two-layer Ag₂IF(H₂S); ML-r2SCAN+rVV10 (remark: this method failed a lab check); interlayer separation energy 0.465 J/m²